Values estimated by a neural network for possibly hypothetical materials (not simulated directly).

With ML-r²SCAN+rVV10, we obtain for the (111) surface of orthorhombic Th2Al2Sn (space group Cmmm, No. 65) a surface formation energy of 1.31 J/m^2.
With ML-DFT (r2SCAN), we obtain for the (11-22) surface of hexagonal Ta3Co3B2Au4 (space group P6222, No. 180) an electron work function of 4.65 eV.
With ML-r²SCAN+rVV10 with HSE06 band edges, we obtain for P63/mmc Pt2B(10-10) on P63mc GaN(11-20), fit 2 (remark: this method failed a lab check) a barrier height ΦBn of 1.23 eV.
Calculations on orthorhombic Ba3Te2Se (space group Pmmm, No. 47) with ML-HSE06+D3 yield a predicted band gap of 2.28 eV.